# Output of a DFT surrogate for real and hypothetical materials

Compound; Symmetry; Case; Theory; Defect formation energy [eV]
Li₃Nb₄VO₁₂; P1, no. 1; Va(O)× defect, at the O-rich extreme; ML-r2SCAN; 5.79